Task: estimate the ML-r2SCAN+rVV10 result for cubic YN(100)/hexagonal GaN(11-20) (remark: this method failed a lab check).
Answer: ideal work of separation 1.4 J/m²

Q: What does ML-r2SCAN with HSE06's shift give for 69.3HfO2·26.1Ta2O5·4.6Al2O3 glass (remark: a learned potential made the glass; this method failed a lab check)?
A: The predicted Tauc band gap is 4.9 eV.

Task: estimate the ML-r²SCAN result for the (010) surface of Ca2Ag3Sn (space group Fmmm).
Answer: surface energy per unit area 0.8 J/m²

Q: What does ML-r2SCAN on a learned potential's paths give for Co migration by the interstitial mechanism in ZrCo5Al3 (space group P63/mcm) (path: the easiest)?
A: The diffusion barrier is 0.5 eV.

Task: estimate the ML-HSE06 result for AcLaK2O4 (110) (space group P2/m, #10) (from the bulk band edges).
Answer: valence band maximum below the vacuum level 4.2 eV

Task: estimate the ML-r2SCAN+rVV10 with HSE06 band edges result for the orthorhombic ScGe2(021)/monoclinic Al2O3(100) interface (remark: this method failed a lab check).
Answer: n-type Schottky barrier height 2.9 eV

Q: What does ML-r2SCAN+rVV10 with HSE06 band edges give for Pnma IrGe(011) on Ia-3 Sc2O3(110) (remark: this method failed a lab check)?
A: The n-type Schottky barrier height is 2.1 eV.

Task: estimate the ML-r2SCAN+rVV10 result for PdK8I6 (space group Fm-3m, #225).
Answer: shear elastic modulus 7 GPa